Machine-learning estimates, not calculations

formula  symmetry  case  theory  remark  result
fluorite calcium difluoride  -  Ta–Y defect pair (TaCa–YCa)  surrogate HSE06  shallow levels aren't counted  transition level above valence band (+2/+1) 7.5 eV
sapphire (aluminum(III) oxide)  -  Ga–Ta defect pair (GaAl–TaAl)  ML-predicted HSE06  shallow levels aren't counted  transition level above valence band (-2/-3) 7.92 eV
cubic yttrium sesquioxide  Ia-3  Ca–Zn defect pair (CaY–ZnY)  surrogate HSE06  shallow levels aren't counted  transition level above valence band (+1/0) 0.72 eV
elemental silicon-I  -  Ga–Sc defect pair (GaSi–ScSi)  ML-predicted HSE06  shallow levels aren't counted  transition level above valence band (0/-1) 0.74 eV
rocksalt magnesium monoxide  -  La–vacancy defect pair (LaMg–VMg)  ML-HSE06  shallow levels aren't counted  transition level above valence band (+1/0) 0.51 eV
ordered Hf0.5Zr0.5O2  Pc  B–Sc defect pair (BZr–ScZr), an ordered alloy  ML-predicted HSE06  shallow levels aren't counted  transition level above valence band (+1/0) 0.71 eV
α-germanium  -  B–Mo defect pair (BGe–MoGe)  ML-estimated HSE06  shallow levels aren't counted  transition level above valence band (+1/0) 0.48 eV
zincblende gallium monophosphide  F-43m  C–W defect pair (CP–WGa)  surrogate HSE06  shallow levels aren't counted  transition level above valence band (+1/0) 0.99 eV
α-quartz GeO2  P3121  Sc on Ge's site next to Sn on Ge's site  ML-predicted HSE06  shallow levels aren't counted  transition level above valence band (+1/0) 1.03 eV
monoclinic gallium sesquioxide  -  Cd–Cr defect pair (Cd_{Ga}–Cr_{i})  estimated HSE06  shallow levels aren't counted  transition level above valence band (0/-1) 4.13 eV
monoclinic zirconium(IV) oxide  -  Sn–Y defect pair (SnZr–YZr)  ML-predicted HSE06  shallow levels aren't counted  transition level above valence band (-1/-3) 4.38 eV
β-Si3N4  P63/m  S on N's site next to Ta on Si's site  estimated HSE06  shallow levels aren't counted  transition level above valence band (-1/-2) 4.74 eV
zincblende Si0.5Ge0.5  -  P–Y defect pair (PGe–YGe), an ordered alloy  ML-predicted HSE06  shallow levels aren't counted  transition level above valence band (+1/0) 0.01 eV
monoclinic hafnium(IV) oxide  P21/c  Re–S defect pair (ReHf–SO)  ML-HSE06  shallow levels aren't counted  transition level above valence band (0/-1) 4.55 eV
C (carbon)  Fd-3m  P–Cu defect pair (P_{C}–Cu_{i})  ML-predicted HSE06  shallow levels aren't counted  transition level above valence band (0/-1) 5.15 eV
4H-carborundum  P63mc  vacancy–Cu defect pair (V_{Si}–Cu_{i})  ML-estimated HSE06  shallow levels aren't counted  transition level above valence band (+1/0) 0.24 eV
zincblende indium monophosphide  F-43m  I–vacancy defect pair (IP–VP)  ML-predicted HSE06  shallow levels aren't counted  transition level above valence band (+3/+1) 0.53 eV
hexagonal La2O3  P-3m1  C on La's site next to S on O's site  ML-estimated HSE06  shallow levels aren't counted  transition level above valence band (+5/+3) 1.75 eV
gallium(III) antimonide-I  -  Li–Si defect pair (LiGa–SiSb)  ML-predicted HSE06  shallow levels aren't counted  transition level above valence band (-1/-2) 0.14 eV
alpha-quartz silicon(IV) oxide  P3221  Ge–Li defect pair (GeSi–LiSi)  surrogate HSE06  shallow levels aren't counted  transition level above valence band (-1/-2) 3.71 eV
cubic scandium sesquioxide  -  F–Y defect pair (FO–YSc)  surrogate HSE06  shallow levels aren't counted  transition level above valence band (+1/0) 5.18 eV
wurtzite ZnO  P63mc  Mo on Zn's site next to N on O's site  ML-predicted HSE06  shallow levels aren't counted  transition level above valence band (+2/+1) 1.3 eV
Si2N2O  Cmc21  As on Si's site next to Ti on Si's site  estimated HSE06  shallow levels aren't counted  transition level above valence band (-2/-3) 6.48 eV
rutile tin(IV) oxide  -  F–S defect pair (FO–SO)  ML-predicted HSE06  shallow levels aren't counted  transition level above valence band (+5/+3) 0.55 eV